formula, functional, remark, work of separation W_sep [J m⁻²]
Re(0001) on a B-terminated aluminium diboride-structured AlB₂(0001) substrate, ML-r2SCAN+rVV10, this method failed a lab check, 4.69